1. Pmmn TaNi3(010) on Pm-3m SrZrO3(100): ML-r2SCAN+rVV10 with HSE06 band edges (remark: this method failed a lab check) electron barrier 1.5 eV
2. bct In(110) on top of trigonal ZrS2(0001): ML-r2SCAN+rVV10 with HSE06 band edges (remark: this method failed a lab check) electron barrier 0.3 eV
3. cubic LuRh2(110) on top of orthorhombic TaVO5(100): ML-r2SCAN+rVV10 with HSE06 band edges (remark: this method failed a lab check) electron barrier 0.0 eV
4. Fm-3m TiN(100) on P4mm PbTiO3(100): ML-r2SCAN+rVV10 with HSE06 band edges (remark: this method failed a lab check) electron barrier 0.2 eV
5. Pnnm CuSe2(010) on R-3m RbTmO2(0001), fit 3: ML-r2SCAN+rVV10 with HSE06 band edges (remark: this method failed a lab check; 4f levels left out) electron barrier 4.4 eV
6. 3C-Ag(111) on top of cubic MgS(100): ML-r2SCAN+rVV10 with HSE06 band edges (remark: this method failed a lab check) electron barrier 1.4 eV
7. rhombohedral SrSn2As2(0001) on top of orthorhombic perovskite NaMgF3(101): ML-r2SCAN+rVV10 with HSE06 band edges (remark: this method failed a lab check) electron barrier 3.5 eV
8. cubic FeCo(110) on top of cubic InP(110): ML-r2SCAN+rVV10 with HSE06 band edges (remark: this method failed a lab check) electron barrier 0.1 eV
9. R-3m Bi(01-12) on R-3 ZnPtF6(12-32): ML-r2SCAN+rVV10 with HSE06 band edges (remark: this method failed a lab check) electron barrier 0.7 eV
10. hexagonal Zr(0001) on top of cubic Lu2Ti2O7(100): ML-r2SCAN+rVV10 with HSE06 band edges (remark: this method failed a lab check) electron barrier 0.4 eV
11. cubic LaMg(110) on top of trigonal HfS2(0001): ML-r2SCAN+rVV10 with HSE06 band edges (remark: this method failed a lab check) electron barrier 0.2 eV
12. monoclinic CuAl(001) on top of zircon-type ThSiO4(110): ML-r2SCAN+rVV10 with HSE06 band edges (remark: this method failed a lab check) electron barrier 1.8 eV
13. P4/mmm NbRu(101) on P21/c La2SiO5(100): ML-r2SCAN+rVV10 with HSE06 band edges (remark: this method failed a lab check) electron barrier 1.9 eV
14. I4/mmm NbGa3(001) on C2/c MgGeO3(110), fit 2: ML-r2SCAN+rVV10 with HSE06 band edges (remark: this method failed a lab check) electron barrier 0.5 eV
15. C2/m CuAl(11-2) on Fm-3m Na2S(110): ML-r2SCAN+rVV10 with HSE06 band edges (remark: this method failed a lab check) electron barrier 0.7 eV
16. Pm-3m YPd3(110) on R-3m Bi2Te2S(0001): ML-r2SCAN+rVV10 with HSE06 band edges (remark: this method failed a lab check) electron barrier -0.5 eV